Machine-learning estimates, not calculations

A copper interstitial defect paired with a tantalum-on-hafnium substitution in m-hafnium oxide was studied in ML-predicted HSE06 (remark: shallow levels aren't counted), where its triple donor level (3+/2+) above Ev equals 2.09 eV.

Within ML-predicted HSE06, a zirconium-on-aluminum substitution paired with a calcium-on-aluminum substitution in theta-alumina (remark: shallow levels aren't counted) is found to have a donor level (1+/0) above Ev of 0.49 eV.